Predictions of a model fitted to DFT for possibly hypothetical materials (not simulated directly).

We ran ML-r2SCAN on Zr2VCo2IrGeBi2 (Imm2) and found that its formation energy is -0.4 eV/atom. When a (0001) slab of Ti₂AlC (P6₃/mmc, no. 194) is calculated with ML-r2SCAN, the adsorption energy of F by r2SCAN is -3.3 eV. We ran ML-r2SCAN on a (112̄) slab of KYBeF₆ (P2₁/m, no. 11) and found that its surface energy is 0.5 J/m2. When CoPd₂S₄ (Imma, no. 74) is calculated with ML-r2SCAN, the plasma frequency is 2.8 eV. We ran ML-r2SCAN+rVV10 on RbMg₃Mn₃BiI₆ (P1, no. 1) and found that its estimated band gap is 1.1 eV. When Mn₂Si₃MoO₁₂ (P4̄m2, no. 115) is calculated with ML-r2SCAN, quasi-harmonic to first order, the mean linear thermal expansion at 300 K by r2SCAN is 4 10⁻⁶/K. We ran an ML model of the study of adsorption in HSE06 (starting from r2SCAN's structures) on a (112̄0) slab of LaCo₂Ni (R3m, no. 160) and found that its adsorption energy of O by HSE06 is -2.0 eV. When amorphous Ge16S61Te23 is calculated with ML-r2SCAN with HSE06's shift (remark: a learned potential made the glass; this method failed a lab check), the estimated Tauc gap is 1.3 eV. When a (112) slab of ScAlTiO₅ (P4/nmm, no. 129) (from the bulk band edges) is calculated with ML-HSE06, the ionization potential is 7.8 eV. When RuAl₂(001) [Fddd] deposited on C(110) [Fd3̄m] is calculated with ML-r2SCAN+rVV10 with HSE06 band edges, the valence offset (film less substrate) is 1.4 eV. We ran ML-r2SCAN+rVV10 with HSE06 band edges on C2/m HgCdO2(100) on Pna21 MgSiN2(010) and found that its valence offset (film less substrate) is -0.2 eV. We ran ML-r2SCAN+rVV10 on NdYIn₂O₆ (P31m, no. 157) and found that its hole mass is 2.8 m_e. We ran ML-HSE06 on K₂Na₁₄Al₄W₃O₂₃ (P6̄2m, no. 189) and found that its electronic permittivity is 2.7. We ran ML-r2SCAN+rVV10 with HSE06 band edges on ML arsenene contacted by Cu(111) (remark: this method failed a lab check) and found that its electron barrier is 0.7 eV. When Li substituting for Zn (Li_{Zn}) in Ag₂Zn₃F₈ (C2/m, no. 12) is calculated with ML-HSE06 (remark: further charges may be stable), the transition level above valence band (0/-1) is 0.9 eV. We ran ML-r2SCAN on Au₃ZnGa₂ (Pn3̄, no. 201) and found that its bulk modulus is 112 GPa.